Estimates from a network trained on simulations for materials that may not exist (not first-principles results).

ML-r2SCAN+rVV10 gives As5H6Se2S2 (space group P-4m2) a hole effective mass m_p* of 1.5 m0. ML-r2SCAN+U+rVV10 predicts that K2Na3CrCoCl10 (space group P2_1/m) has a hole effective mass m_p* of 13 m0. ML-DFT-r2SCAN gives CsNaPbO3 (space group Cmcm) a hole effective mass m_p* of 4 m0. ML-r2SCAN+U gives FrCo(SO4)2 (space group P-1) a hole effective mass m_p* of 8 m0. ML-DFT-r2SCAN predicts that LiGa4Ag7B4S16 (space group P-1) has a hole effective mass m_p* of 2.5 m0. ML-r2SCAN+rVV10 predicts that Er7C2NI12 (space group P-1) has a hole effective mass m_p* of 6 m0. ML-r2SCAN+rVV10 gives GdLuSe2Br2 (space group Cc) a hole effective mass m_p* of 0.9 m0. ML-r2SCAN+rVV10 predicts that K2OsBr6 (space group P-31m) has a hole effective mass m_p* of 4 m0. ML-DFT-r2SCAN predicts that K2Na2CdP2 (space group R-3m) has a hole effective mass m_p* of 2.4 m0. ML-r2SCAN+rVV10 predicts that K2LiGdCl6 (space group Fm-3m) has a hole effective mass m_p* of 1.8 m0. ML-r2SCAN+rVV10 gives Tl5BiS4 (space group C2/m) a hole effective mass m_p* of 0.5 m0. ML-DFT-r2SCAN predicts that Ge2TePtSe (space group Fdd2) has a hole effective mass m_p* of 0.24 m0. ML-DFT-r2SCAN predicts that Tl2NaSnOF5 (space group I4mm) has a hole effective mass m_p* of 2.0 m0. ML-r2SCAN+rVV10 gives Cs2RbTaTe4 (space group I-42m) a hole effective mass m_p* of 1.1 m0. ML-r2SCAN+rVV10 gives Tm2(C2O4)3·6H2O (space group P-1) a hole effective mass m_p* of 11 m0. ML-r2SCAN+rVV10 gives MnGe2Se4 (space group Pnma) a hole effective mass m_p* of 1.0 m0.